Machine-learning estimates, not calculations

diamond cubic Si (Fd-3m), Pt on Si's site next to interstitial Mn by surrogate hybrid DFT (HSE06) => binding energy (positive if they attract) (Pt_Si(-1) + Mn_i(0) → Pt_Si–Mn_i(-1)) 1.46 eV
h-boron nitride, Sn-for-B substitution neighboring an interstitial vanadium atom by surrogate hybrid DFT (HSE06) => binding energy (positive if they attract) (Fermi level at the conduction band's bottom) 1.32 eV
carborundum (P6₃mc, No. 186), vacancy-mediated Y diffusion on the Si sublattice, 4H, net charge 0 by ML-estimated hybrid DFT (HSE06) => migration barrier 5.46 eV
cadmium(II) telluride, interstitial Ta diffusion, singly positive by estimated DFT (r2SCAN) => migration barrier 1.05 eV
LaAlO3 (R-3c), S migration by the interstitial mechanism, rhombohedral, charge 0 by estimated DFT (r2SCAN) => migration barrier 1.25 eV
gallium monoarsenide, Li-for-Ga substitution neighboring a Ga vacancy by surrogate hybrid DFT (HSE06) => binding energy (positive if they attract) (Li_Ga(-2) + v_Ga(-1) → Li_Ga–v_Ga(-3)) -0.08 eV
aluminium nitride, interstitial Sb diffusion, net charge 0 by estimated DFT (r2SCAN) => migration barrier 1 eV
beta-Ga2O3 (C2/m), Mg on Ga's site next to Si on O's site by estimated hybrid DFT (HSE06) => binding energy (positive if they attract) (Mg_Ga(0) + Si_O(+5) → Mg_Ga–Si_O(+5)) 3.52 eV
monoclinic hafnium dioxide (P2₁/c, No. 14), W-for-Hf substitution neighboring an interstitial vanadium atom by estimated hybrid DFT (HSE06) (remark: shallow levels aren't counted) => transition level above valence band (+1/0) 3.93 eV
zinc-blende GaSb (F-43m), B on Ga's site next to F on Sb's site by ML-hybrid DFT (HSE06) => binding energy (positive if they attract) (B_Ga(0) + F_Sb(-1) → B_Ga–F_Sb(-1)) 0.24 eV
c-boron monoarsenide, Be-for-B substitution neighboring an O-for-As substitution by ML-estimated hybrid DFT (HSE06) (remark: shallow levels aren't counted) => transition level above valence band (0/-1) 1.25 eV
aluminium oxide (R3̄c, No. 167), vacancy-mediated As diffusion on the O sublattice, corundum, triply positive by surrogate hybrid DFT (HSE06) => migration barrier 2.7 eV
indium monophosphide, Mg-for-In substitution neighboring an interstitial F atom by ML-estimated hybrid DFT (HSE06) => binding energy (positive if they attract) (between neutral defects) 1.22 eV
zinc monoselenide, interstitial W diffusion, net charge +6 by ML-hybrid DFT (HSE06) => migration barrier 2.1 eV
calcium difluoride (Fm3̄m, No. 225), Na-for-Ca substitution neighboring a Zr-for-Ca substitution by surrogate hybrid DFT (HSE06) => binding energy (positive if they attract) (Na_Ca(-1) + Zr_Ca(+1) → Na_Ca–Zr_Ca(0)) 0.51 eV
beta-trisilicon tetranitride, O-for-N substitution neighboring a Sr-for-Si substitution by ML-estimated hybrid DFT (HSE06) => binding energy (positive if they attract) (O_N(+1) + Sr_Si(+1) → O_N–Sr_Si(+2)) 1.19 eV
wurtzite BeO (P63mc), F on O's site next to Sc on Be's site by ML-estimated hybrid DFT (HSE06) => binding energy (positive if they attract) (F_O(+1) + Sc_Be(+1) → F_O–Sc_Be(+2)) -0.69 eV
tetragonal SrTiO3 (I4/mcm), Cd on Sr's site next to Ga on Ti's site by estimated hybrid DFT (HSE06) => binding energy (positive if they attract) (between neutral defects) 0.07 eV
InGaZnO4 (P2/m), Cd on Zn's site next to Mg on Zn's site, an ordered alloy by ML-predicted hybrid DFT (HSE06) => binding energy (positive if they attract) (between neutral defects) 0.04 eV
Ge (Fd-3m), P migration by the interstitial mechanism, diamond-cubic, charge -1 by ML-predicted DFT (r2SCAN) => migration barrier 0.63 eV
gallium monophosphide, Br-for-P substitution neighboring an interstitial Ni atom by estimated hybrid DFT (HSE06) (remark: shallow levels aren't counted) => transition level above valence band (+2/+1) 1.45 eV
indium sesquioxide (Ia3̄, No. 206), vacancy-mediated Li diffusion on the In sublattice, bixbyite, net charge -5 by ML-predicted hybrid DFT (HSE06) => migration barrier 1.52 eV
2H-MoS2 (P63/mmc), Br on S's site next to Nb on Mo's site by surrogate hybrid DFT (HSE06) => binding energy (positive if they attract) (Fermi level at the valence band's top) 0.55 eV
disilicon dinitride oxide (Cmc2₁, No. 36), vacancy-mediated C diffusion on the N sublattice, orthorhombic, net charge 0 by ML-predicted hybrid DFT (HSE06) => migration barrier 4.62 eV